{"compound": "Fr₂PaI₂Cl₄", "space_group": "I4/mmm, tetragonal", "method": "ML-r2SCAN+rVV10", "electron effective mass m* [m0]": 12.1}
{"compound": "Sr3Bi8CdO24", "space_group": "P-31m", "method": "ML-r2SCAN+rVV10", "electron effective mass m* [m0]": 0.38}
{"compound": "junction between GaP and GaAsP (93.75% P) on a (001) Al₀.₁₈₇₅Ga₀.₈₁₂₅P substrate", "method": "ML-HSE06 with spin–orbit coupling", "remark": "this method failed a lab check", "VBM of GaP relative to GaAs₀.₀₆₂₅P₀.₉₃₇₅ [eV]": -0.05}
{"compound": "beta-calcium", "system": "dilute Sc solute", "method": "ML-r2SCAN", "heat of solution ΔH_sol from the pure element [eV]": 0.87}
{"compound": "Si₁₀H₁₁NO₈Zn", "space_group": "P2₁, monoclinic", "method": "ML-r2SCAN+rVV10", "electron effective mass m* [m0]": 2.24}
{"compound": "largely disordered AlHf–a-ZrO₂ interface, interfacial oxygen 7 nm⁻²", "method": "ML-r2SCAN", "remark": "a learned potential made the glass", "work of separation with slabs frozen at the interface geometry [J m-2]": 3.36}
{"compound": "Rb₂CuAsO₄", "space_group": "P2₁/m, monoclinic", "method": "ML-r2SCAN+U", "electron effective mass m* [m0]": 0.57}
{"compound": "Im-3m Cr(111) on Immm RbO(013)", "method": "ML-r2SCAN+rVV10", "remark": "this method failed a lab check", "ideal work of separation [J m-2]": 1.00}
{"compound": "Te₇H₁₃NO₂Se₂", "space_group": "P2₁, monoclinic", "method": "ML-r2SCAN+rVV10", "hole effective mass [m0]": 1.07}
{"compound": "ZnO(101̄0) contacted by ZrAl₃", "method": "ML-r2SCAN", "interfacial energy [J m-2]": -1.96}
{"compound": "Si(111) contacted by TaMoN", "method": "ML-r2SCAN", "interfacial energy [J m-2]": 0.43}
{"compound": "Y₃Lu–a-ZrO₂ interface", "method": "ML-r2SCAN", "remark": "a learned potential made the glass", "work of separation with slabs frozen at the interface geometry [J m-2]": 4.92}
{"compound": "Li₃SiAg₃Pd₂", "space_group": "C2/m, monoclinic", "method": "ML-r2SCAN", "predicted energy band gap [eV]": 0.00}
{"compound": "CaSn(SO4)3", "space_group": "R3c", "method": "ML-r2SCAN", "remark": "without LO-TO splitting", "highest optical phonon frequency at Γ [1/cm]": 1349}
{"compound": "R3̄c PrAlO₃(101̄4)/F4̄3m BeTe(110) interface", "method": "ML-r2SCAN+rVV10 with HSE06 band edges", "remark": "4f levels left out", "VBM of PrAlO₃ relative to BeTe [eV]": -3.91}
{"compound": "tantalum niobium boride TaNbB", "space_group": "Cmcm, orthorhombic", "system": "(1 1 1) facet", "method": "ML-r2SCAN+rVV10", "surface energy σ [J m-2]": 3.30}